Machine-learning estimates (not first-principles results)

crystal, symmetry, method, result
Ca2Te3Mo4S3, P-1, ML-r2SCAN meta-GGA, electronic part of the relative permittivity at the r²SCAN level 11.7
Sr3Li4B11S15, P-1, ML-r2SCAN meta-GGA, electronic part of the relative permittivity at the r²SCAN level 4.37
InZr2NbO8, I-42m, ML-r2SCAN meta-GGA, ε_inf 5.34
Li2Al2SiS6, Fdd2, ML-r2SCAN meta-GGA, electronic part of the relative permittivity at the r²SCAN level 4.18
K2Hg3F8, C2/m, ML-HSE06 hybrid DFT, ε_inf 2.27
Rb2MoF6, P-3m1, ML-r2SCAN and HSE06, ε_inf 2.21
AgAc(CO3)2, P1, ML-r2SCAN+U and HSE06, ε_inf 2.98
Mo2Si2O7, P-6m2, ML-r2SCAN+U and HSE06, ε_inf 3.60
BaSrGeO4, Cc, ML-HSE06 hybrid DFT, ε_inf 3.16
Mg2HgTe3, P3, ML-HSE06 hybrid DFT, ε_inf 6.36
Na2Te3, F-43m, ML-HSEsol, ε_inf 10.6
Sc4In2W3O18, I41/amd, ML-HSE06 hybrid DFT, ε_inf 4.24